Machine-learning estimates for possibly hypothetical materials (not simulated directly):

ML-r2SCAN+U+rVV10 run on IrRhF₈ (space group P6̄m2), temp. 300 K finished: heat-capacity-weighted relative anharmonic linewidth (% of phonon frequency) = 3.1
ML-r²SCAN run on ZnMoTeO₆ (space group P3̄1c), temp. 300 K finished: heat-capacity-weighted relative anharmonic linewidth (% of phonon frequency) = 5.5
ML-r²SCAN run on TmLiSe₂ (space group P2₁2₁2₁), temp. 300 K finished: heat-capacity-weighted relative anharmonic linewidth (% of phonon frequency) = 4.0
ML-r2SCAN+rVV10 run on CaPr₃Tl₃Te₇ (space group P4̄m2), temp. 300 K finished: heat-capacity-weighted relative anharmonic linewidth (% of phonon frequency) = 3.8
ML-r2SCAN+U run on KLiCoO₃ (space group Cmcm), temp. 300 K finished: heat-capacity-weighted relative anharmonic linewidth (% of phonon frequency) = 3.3
ML-r²SCAN run on GaFe₇Cu₄F₃₂ (space group Pmm2), temp. 300 K finished: heat-capacity-weighted relative anharmonic linewidth (% of phonon frequency) = 4.9
ML-r2SCAN+U run on Ba2FeTaO6 (space group Fm-3m), at 300 K finished: heat-capacity-weighted relative anharmonic linewidth (% of phonon frequency) = 2.1
ML-r²SCAN run on BaB₁₂H₁₂ (space group P31c), temp. 300 K finished: heat-capacity-weighted relative anharmonic linewidth (% of phonon frequency) = 2.2